Formula  Symmetry  Method  Remark  Highest zone-center phonon [cm-1]
monoclinic Mn2VO3(PO4)  Cm  ML-r²SCAN+U  without LO-TO splitting  1052